Co5As3O16 (space group Cm) was studied in ML-r²SCAN+U, where its G equals 61 GPa.
HoIr2Ga2B (space group P4/mmm) was studied in ML-r2SCAN meta-GGA (remark: 4f levels left out), where its predicted bandgap energy equals 0.00 eV.
Within ML-r2SCAN meta-GGA, dilute-limit Ca incorporation in titanium (space group P63/mmc) is found to have an impurity solution energy relative to its pure element of 2.17 eV.
The (114) facet of potassium sodium barium oxide (K4Na14Ba9O18) (space group P4mm) (from the bulk band edges) was studied in ML-HSE06 hybrid DFT, where its ionization potential equals 3.12 eV.
Within ML-HSE06 with spin-orbit coupling, FrAcMnSe3 (space group Cmcm) is found to have a predicted bandgap energy of 2.91 eV.
amorphous Al74Sr16Hf10 oxide was studied in ML-r²SCAN with HSE06's shift (remark: a learned potential made the glass; this method failed a lab check), where its predicted band gap energy by the Tauc method equals 5.73 eV.
The (150) facet of rhenium technetium carbide (Re4TcC3) (space group Cmcm) was studied in ML-r2SCAN meta-GGA, where its surface energy equals 3.64 J/m^2.
manganese gallium oxide (MnGa3O6) (space group C2/m) was studied in ML-PBEsol+U, where its ion-clamped dielectric constant equals 4.71.
Within ML-r2SCAN meta-GGA, ZrRh3 on Si(111), with segregated Sb is found to have an interfacial energy σ of -0.82 J/m^2.
H in an interstitial position in silver magnesium tin selenide (Ag2MgSnSe4) (space group I-42m) was studied in an ML model of the study of a defect (r²SCAN+rVV10, against HSE06's band edges) (remark: further charges may be stable), where its energy of formation of the defect with the Fermi energy at the gap centre, in the growth limit that favours it equals 1.28 eV.
amorphous Y41Ta22Si20Sc17 oxide was studied in ML-r2SCAN meta-GGA (remark: a learned potential made the glass), where its predicted E_g (with band tails) equals 4.13 eV.
Within ML-HSE06 hybrid DFT, CoGeON (space group Pmc21) is found to have an ion-clamped dielectric constant of 5.79.